ML estimates for real and hypothetical materials:

Calculations on C14H24Ag2Sn4O4S4 (P-1) with ML-r²SCAN + SOC yield a r2SCAN gap with the coupling of 2.55 eV.
Calculations on C3H9AlI2OSi (P2_1/c) with ML-r²SCAN + SOC yield a r2SCAN gap with the coupling of 4.49 eV.
Calculations on C13H19LaO3 (P2_1) with ML-r²SCAN + SOC yield a r2SCAN gap with the coupling of 3.81 eV.
With ML-r²SCAN + SOC, we obtain for RbCaPO4 (P21/m) a r2SCAN gap with the coupling of 5.70 eV.
With ML-r²SCAN + SOC, we obtain for CsTlB4F16 (C2/m) a r2SCAN gap with the coupling of 4.12 eV.
With ML-r²SCAN + SOC, we obtain for LiSr2CuAs2 (P1) a r2SCAN gap with the coupling of 0.82 eV.
With ML-r²SCAN + SOC, we obtain for GaBAsN (Pna21) a r2SCAN gap with the coupling of 1.34 eV.
Calculations on AsTeCl (Pnma) with ML-r²SCAN + SOC yield a r2SCAN gap with the coupling of 1.12 eV.
Calculations on Ga4Hg2Te5Se4 (P21/c) with ML-r²SCAN + SOC yield a r2SCAN gap with the coupling of 1.07 eV.
Calculations on Ba3InP3 (Cmce) with ML-r²SCAN + SOC yield a r2SCAN gap with the coupling of 1.03 eV.
Calculations on KHSi2O5 (Pnma) with ML-r²SCAN + SOC yield a r2SCAN gap with the coupling of 5.69 eV.
Calculations on C10H10N5O6Os (P-1) with ML-r²SCAN + SOC yield a r2SCAN gap with the coupling of 1.82 eV.
With ML-r²SCAN + SOC, we obtain for Si2H7K2NO13P2 (P-1) a r2SCAN gap with the coupling of 4.40 eV.
Calculations on YAl2P3O12 (C2) with ML-r²SCAN + SOC yield a r2SCAN gap with the coupling of 6.10 eV.
With ML-r²SCAN + SOC, we obtain for MgCrO4 (I41/a) a r2SCAN gap with the coupling of 2.31 eV.
Calculations on CsBe2F5 (P4_132) with ML-r²SCAN + SOC yield a r2SCAN gap with the coupling of 8.19 eV.
Calculations on CsAcZnSe3 (Cmcm) with ML-r²SCAN + SOC yield a r2SCAN gap with the coupling of 2.56 eV.
Calculations on Mg3P6O6N8 (P-3) with ML-r²SCAN + SOC yield a r2SCAN gap with the coupling of 5.24 eV.
With ML-r²SCAN + SOC, we obtain for C12F14BrB3 (P-1) a r2SCAN gap with the coupling of 3.40 eV.
With ML-r²SCAN + SOC, we obtain for Tl2ReTcS4 (R-3) a r2SCAN gap with the coupling of 0.92 eV.
Calculations on Sr(HgH3)2(BH4)2 (Pnc2) with ML-r²SCAN + SOC yield a r2SCAN gap with the coupling of 3.61 eV.
With ML-r²SCAN + SOC, we obtain for Cs3PrCl6 (C2/c) (remark: 4f levels left out) a r2SCAN gap with the coupling of 5.32 eV.
With ML-r²SCAN + SOC, we obtain for Fr2TlPb6Br15 (P-1) a r2SCAN gap with the coupling of 2.42 eV.
Calculations on barium orthostannate (I4/mmm) with ML-r²SCAN + SOC yield a r2SCAN gap with the coupling of 3.51 eV.